YBi15O24 (Pm, monoclinic) by ML-r2SCAN -> optical dielectric constant calculated with r2SCAN 5.73
PrScO3(001) on tetragonal PbTiO3(100) by ML-r2SCAN+rVV10 with HSE06 band edges (remark: 4f levels left out) -> valence-band offset (PrScO3 minus PbTiO3) -0.69 eV
VN(100)–ML PtTe2 interface by ML-r2SCAN+rVV10 -> work of adhesion W_adh for rigid separation 0.69 J/m^2
Fr2Ni3Se4 (Fmmm, orthorhombic) by ML-r2SCAN (remark: without LO-TO splitting) -> highest-frequency Γ mode without LO–TO splitting 284 cm⁻¹
Li5AlTe4 (P4/n, tetragonal) by ML-r2SCAN -> static dielectric constant ε0 9.4
ZnBe2Se3 (Cc, monoclinic), antimony-for-selenium substitution by an ML model of the study of a defect (r2SCAN, against HSE06's band edges, with one trapped carrier's self-interaction removed) (remark: further charges may be stable) -> defect formation energy at mid-gap under the most favorable growth conditions 1.24 eV
Al12.4W12.1La8.2O67.3 glass by ML-r2SCAN (remark: a learned potential made the glass) -> static dielectric constant 12.1
amorphous Sb52Ag7Se41 by ML-r2SCAN with HSE06's shift (remark: a learned potential made the glass; this method failed a lab check) -> predicted Tauc optical gap 0.56 eV
Ir3Si(001)/TiO2(101) [I4_1/amd] by ML-r2SCAN+rVV10 with HSE06 band edges (remark: this method failed a lab check) -> Ec − EF at the interface 0.28 eV
S(11-23) surface (R-3, rhombohedral), from the bulk band edges by ML-r2SCAN+rVV10 -> VBM depth below vacuum 5.82 eV
CsGaC9SbTe(021) surface (Cm, monoclinic) by ML-r2SCAN+rVV10 -> specific surface energy 0.62 J/m^2
Ag (Fm-3m), dilute Co solute by ML-r2SCAN -> solution energy relative to the elemental solute 1.19 eV
amorphous In44Hf29Si27 oxide by ML-r2SCAN+rVV10 (remark: a learned potential made the glass) -> mass density 6.40 g/cm³
Fe (Pm-3n, cubic), dilute La solute by ML-r2SCAN -> solution energy relative to the elemental solute 3.58 eV
monoclinic Y2MoO6 by ML-r2SCAN -> effective mass of electrons 9.0 m_e
amorphous Ge30P9S35Sn26 by ML-r2SCAN (remark: a learned potential made the glass) -> static dielectric constant 28.8